Crystal & Method & Remark & Result \\
\hline
junction between Al0.6875Ga0.3125As and MgS, pseudomorphic on GaAs(001) & ML-HSE06+SOC & this method failed a lab check & conduction-band edge of MgS above that of Al0.6875Ga0.3125As 0.1 eV \\
junction between AlAs0.875P0.125 and In0.5Al0.5As0.5625Sb0.4375, pseudomorphic on InP(001) & ML-HSE06+SOC & this method failed a lab check & conduction-band edge of In0.5Al0.5As0.5625Sb0.4375 above that of AlAs0.875P0.125 0.2 eV \\
junction between Cd0.5Mg0.5Se and In0.125Ga0.875Sb, pseudomorphic on ZnTe(110) & ML-HSE06+SOC & this method failed a lab check & conduction-band edge of In0.125Ga0.875Sb above that of Cd0.5Mg0.5Se 0.2 eV \\
junction between In0.5625Ga0.4375As0.875P0.125 and In0.0625Al0.9375As0.25P0.75, pseudomorphic on InP(001) & ML-HSE06+SOC & this method failed a lab check & conduction-band edge of In0.0625Al0.9375As0.25P0.75 above that of In0.5625Ga0.4375As0.875P0.125 0.3 eV \\
junction between Sn0.75Ge0.25 and Ge, pseudomorphic on Si0.5Ge0.5(001) & ML-HSE06+SOC & this method failed a lab check & conduction-band edge of Ge above that of Sn0.75Ge0.25 0.2 eV \\
junction between In0.5Ga0.5P and Al0.125Ga0.875As, pseudomorphic on GaAs(110) & ML-HSE06+SOC & this method failed a lab check & conduction-band edge of Al0.125Ga0.875As above that of In0.5Ga0.5P -0.1 eV \\
junction between Si0.9375Ge0.0625 and Si0.09375Ge0.84375Sn0.0625, pseudomorphic on Si0.75Ge0.25(001) & ML-HSE06+SOC & this method failed a lab check & conduction-band edge of Si0.09375Ge0.84375Sn0.0625 above that of Si0.9375Ge0.0625 0.4 eV \\
junction between InP and Al0.25Ga0.75Sb, pseudomorphic on InAs(001) & ML-HSE06+SOC & this method failed a lab check & conduction-band edge of Al0.25Ga0.75Sb above that of InP 0.7 eV \\
junction between Al0.0625Ga0.9375Sb and Hg0.625Zn0.375Te, pseudomorphic on GaSb(001) & ML-HSE06+SOC & this method failed a lab check & conduction-band edge of Hg0.625Zn0.375Te above that of Al0.0625Ga0.9375Sb -0.4 eV \\
junction between InP0.4375Sb0.5625 and ZnTe, pseudomorphic on InP(001) & ML-HSE06+SOC & this method failed a lab check & conduction-band edge of ZnTe above that of InP0.4375Sb0.5625 1.0 eV \\
junction between AlAs and In0.5Al0.5As, pseudomorphic on InP(001) & ML-HSE06+SOC & this method failed a lab check & conduction-band edge of In0.5Al0.5As above that of AlAs -0.1 eV \\
junction between AlP and In0.5Al0.5As0.3125P0.6875, pseudomorphic on GaAs(001) & ML-HSE06+SOC & this method failed a lab check & conduction-band edge of In0.5Al0.5As0.3125P0.6875 above that of AlP 0.5 eV \\
junction between Hg0.5Zn0.375Mg0.125S and In0.1875Ga0.8125As0.1875P0.8125, pseudomorphic on GaAs(001) & ML-HSE06+SOC & this method failed a lab check & conduction-band edge of In0.1875Ga0.8125As0.1875P0.8125 above that of Hg0.5Zn0.375Mg0.125S 1.0 eV \\
junction between MgS0.1875Se0.8125 and In0.3125Ga0.6875As0.25Sb0.75, pseudomorphic on GaAs(001) & ML-HSE06+SOC & this method failed a lab check & conduction-band edge of In0.3125Ga0.6875As0.25Sb0.75 above that of MgS0.1875Se0.8125 -0.5 eV \\
junction between GaAs0.375Sb0.625 and AlSb, pseudomorphic on InP(001) & ML-HSE06+SOC & this method failed a lab check & conduction-band edge of AlSb above that of GaAs0.375Sb0.625 0.3 eV \\
Si0.6875Ge0.3125/In0.0625Al0.9375P on GaAs(001) & ML-HSE06+SOC & this method failed a lab check & conduction-band edge of In0.0625Al0.9375P above that of Si0.6875Ge0.3125 0.1 eV \\